# Machine-learning estimates for known or invented materials (not calculations)

We ran ML-DFT (r2SCAN) on the (001) surface plane of ScGaSiO5 [P4mm, No. 99] and found that its E_vac − E_VBM is 7.23 eV. When the (10-1) surface of Sr3ZrO5 [P21] is calculated with ML-r2SCAN+U, the E_vac − E_VBM is 4.18 eV. When the (100) surface plane of Na2AlCrO4 [P2/m, No. 10] is calculated with ML-r2SCAN+U+rVV10, the E_vac − E_VBM is 3.52 eV. When the (101) surface plane of Ba2CaSi4Gd2O14 [I-42m, No. 121] is calculated with ML-DFT (r2SCAN), the E_vac − E_VBM is 4.91 eV. We ran ML-DFT (r2SCAN) on the (2-21) surface plane of Li3NpS4 [P-1, No. 2] and found that its E_vac − E_VBM is 5.52 eV. We ran ML-DFT (r2SCAN) on the (103) surface of Mg2CaN2 [P-42m] and found that its E_vac − E_VBM is 3.08 eV. When the (001) surface of Si2O3Cl2 [C2/m] is calculated with ML-r2SCAN+rVV10, the E_vac − E_VBM is 8.06 eV. We ran ML-DFT (r2SCAN) on the (11-20) surface plane of SnZnGa2InAs3S2 [R3m, No. 160] and found that its E_vac − E_VBM is 5.12 eV. We ran ML-DFT (r2SCAN) on the (121) surface plane of PdSe [P4_2/m, No. 84] and found that its E_vac − E_VBM is 5.59 eV. We ran ML-DFT (r2SCAN) on the (101) surface of GdInO3 [Pnma] and found that its E_vac − E_VBM is 5.63 eV. When the (10-10) surface of LaMg3Sb3 [P63/mmc] is calculated with ML-DFT (r2SCAN), the E_vac − E_VBM is 4.41 eV. When the (01-12) surface plane of InGeSe3 [R-3, No. 148] is calculated with ML-DFT (r2SCAN), the E_vac − E_VBM is 5.86 eV.